Machine-learning estimates:

At the ML-HSE06+SOC level, the interface of In<sub>0.9375</sub>Al<sub>0.0625</sub>As<sub>0.875</sub>Sb<sub>0.125</sub> with GaSb on a (001) InAs substrate (remark: this method failed a lab check) shows an E<sub>c</sub>(GaSb) - E<sub>c</sub>(In<sub>0.9375</sub>Al<sub>0.0625</sub>As<sub>0.875</sub>Sb<sub>0.125</sub>) of 0.83 eV.